Learned estimates of DFT results for possibly hypothetical materials (not first-principles results)

Compound & Space group & System & Method & IP [eV] \\
\hline
(001)-oriented monoclinic Cs3(SH)S surface & P21/c & from the bulk band edges & ML-HSE06 & 3.23 \\